Surrogate-model predictions for known or invented materials (not first-principles results):

B3C2N5 (P3m1)
functional: ML-DFT-r2SCAN
polaron binding energy Ep (holes): 71 meV

SrNiTeO6 (P312)
functional: ML-r²SCAN+U
polaron binding energy Ep (holes): 218 meV

MgSnN2 (Pna21)
functional: ML-DFT-r2SCAN
polaron binding energy Ep (holes): 106 meV

BaAg2SiSe3S (P1)
functional: ML-r²SCAN+rVV10 and r²SCAN
polaron binding energy Ep (holes): 25 meV

Sr2GeSe5 (Cm)
functional: ML-r²SCAN+rVV10 and r²SCAN
polaron binding energy Ep (holes): 39 meV

CuNiTeO6 (P312)
functional: ML-r²SCAN+U
polaron binding energy Ep (holes): 57 meV

ZnBr2 (Fmmm)
functional: ML-r²SCAN+rVV10 and r²SCAN
polaron binding energy Ep (holes): 83 meV

NaAs (P212121)
functional: ML-r²SCAN+rVV10 and r²SCAN
polaron binding energy Ep (holes): 20 meV

Sr2HfSnO6 (C2/m)
functional: ML-DFT-r2SCAN
polaron binding energy Ep (holes): 299 meV

Pb15HfO17 (Pmm2)
functional: ML-r²SCAN+rVV10 and r²SCAN
polaron binding energy Ep (holes): 118 meV

SrSeO3 (Pna21)
functional: ML-r²SCAN+rVV10 and r²SCAN
polaron binding energy Ep (holes): 247 meV

Ba2GeSe5 (Cm)
functional: ML-r²SCAN+rVV10 and r²SCAN
polaron binding energy Ep (holes): 39 meV

Ba3ThSe7 (Imm2)
functional: ML-r²SCAN+rVV10 and r²SCAN
polaron binding energy Ep (holes): 55 meV

Mg2Be2BSe5 (R-3m)
functional: ML-r²SCAN+rVV10 and r²SCAN
polaron binding energy Ep (holes): 58 meV

Li4CeY3S8 (P1)
functional: ML-DFT-r2SCAN
polaron binding energy Ep (holes): 209 meV

Rb2GeSe4 (C2/m)
functional: ML-r²SCAN+rVV10 and r²SCAN
polaron binding energy Ep (holes): 50 meV

Cs5Se2Br (I4/mcm)
functional: ML-r²SCAN+rVV10 and r²SCAN
polaron binding energy Ep (holes): 101 meV

Ca3Ge2O7 (I4/mmm)
functional: ML-DFT-r2SCAN
polaron binding energy Ep (holes): 336 meV

Cs4Li4USnSe8 (P-1)
functional: ML-r²SCAN+rVV10 and r²SCAN
polaron binding energy Ep (holes): 91 meV

Ga5N3Se2O (Pmm2)
functional: ML-DFT-r2SCAN
polaron binding energy Ep (holes): 75 meV

CsErGeS4 (P21/c)
functional: ML-r²SCAN+rVV10 and r²SCAN
polaron binding energy Ep (holes): 85 meV

BaNa2SnSe3S (P1)
functional: ML-r²SCAN+rVV10 and r²SCAN
polaron binding energy Ep (holes): 64 meV

CrP3Se6 (P21/m)
functional: ML-r²SCAN+rVV10 and r²SCAN
polaron binding energy Ep (holes): 17 meV

monoclinic LaPO4
functional: ML-DFT-r2SCAN
polaron binding energy Ep (holes): 346 meV